Estimates, from a fitted model

# ML-estimated average volume per atom [Å³]; ML-estimated heat of formation [eV atom⁻¹]
C8H10Rb2Se2Mg: 13.89 -0.18
CrIO: 20.4 -1.49
CuH3Hf4I2N2: 15.28 -1.04
Zr9CsSe8Br6: 25.1 -1.57
GaLiK2F6: 12.69 -3.16
FeLiBr3: 24.0 -1.19
HWAsO6: 12.15 -1.66
Mo3H15Ba3O4N3: 11.35 -0.88
CoC2O6Br10H14Cl2: 16.72 -0.78
K2LiCrC6N6: 17.47 -0.19
Cs8C10SO3: 26.1 -0.59
K2InH2Cl5S: 24.5 -1.35
BrCl5: 28.7 -0.14
MgCd2N2: 13.59 -0.13
Cu2Gd2GeO7: 12.25 -2.40
OsGeAu: 15.71 0.07
Sn3MnS6: 22.3 -0.60
Si4MoSe3 (Pnma, #62): 19.52 -0.40
Re2Ga3Sc3: 17.42 -0.56
Fe5PGa2: 12.38 -0.26
CuPr2Ge4O12: 13.69 -2.36
CdSnSb0.24As1.76: 28.4 -0.14
CsSbOF3: 19.36 -2.41
W2MnK3O9 (P6_3/mmc, #194): 14.34 -2.31